# Approximate values from a learned model

Crystal	Functional	Remark	Valence band step from β-Al1.25Ga0.75O3 to β-Al1.25In0.5Ga0.25O3 [eV]
junction between β-Al1.25In0.5Ga0.25O3 and β-(AlxGa1−x)2O3 (x = 0.625) on a (010) β-AlGaO3 substrate	an ML model of a dielectric-dependent hybrid with spin–orbit coupling	this method failed a lab check	0.0